Estimates for ideal, clean interfaces

Formula	Theory	Remark	Result
SiTe2(0001) grown on CuMnAs(001)	surrogate r²SCAN+rVV10	-	work of separation per unit area 1.64 J/m2
Pm-3m TmAu(100) on Pbcn W2C(101)	surrogate r²SCAN+rVV10	-	work of separation per unit area 3.85 J/m2
Ag(111) on NiSi(111) (MnP structure)	surrogate r²SCAN+rVV10	this method has passed no lab check, and failed one on pairs that react	interface separation energy 2.16 J/m2
Zn(0001)/rock salt-structured NbN(110) stack	surrogate r²SCAN+rVV10	this method has passed no lab check, and failed one on pairs that react	interface separation energy 2.21 J/m2
Fm-3m Au(111) on R-3c LaAlO3(0001)	surrogate r²SCAN+rVV10	this method failed a lab check: work of separation	work of separation per unit area 0.71 J/m2
HoTl(111) grown on MoSi2(110)	surrogate r²SCAN+rVV10	-	work of separation per unit area 2.55 J/m2
HfGe2(010) grown on MgF2(100)	surrogate r²SCAN+rVV10	this method failed a lab check: work of separation	work of separation per unit area 0.79 J/m2
Ca(111)/Sr-terminated cubic perovskite-structured SrMoO3(001) stack	surrogate r²SCAN+rVV10	this method has passed no lab check, and failed one on pairs that react	interface separation energy 1.09 J/m2
Fd-3m MgCu2(111) on P63/mmc GaSe(0001)	surrogate r²SCAN+rVV10	this method failed a lab check: work of separation	work of separation per unit area 0.65 J/m2
Ni3Ge(111) grown on PtSe2(0001)	surrogate r²SCAN+rVV10	-	work of separation per unit area 1.31 J/m2
AlNbO4(20-1) grown on MgS(100)	surrogate r²SCAN+rVV10	-	work of separation per unit area 0.64 J/m2
NdMg2(110) grown on tetragonal GeO2(110)	surrogate r²SCAN+rVV10	this method failed a lab check: work of separation	work of separation per unit area 2.75 J/m2
InTe(100) grown on LaCuOS(001)	surrogate r²SCAN+rVV10	this method failed a lab check: work of separation	work of separation per unit area 0.95 J/m2
NdCd(100) grown on ZrTe3(10-1)	surrogate r²SCAN+rVV10	-	work of separation per unit area 2.48 J/m2
Co2MnGa(110) grown on Pd7Se2(001)	surrogate r²SCAN+rVV10	-	work of separation per unit area 3.04 J/m2
Ca2SnO4(010) grown on YCuS2(100)	surrogate r²SCAN+rVV10	-	work of separation per unit area 0.99 J/m2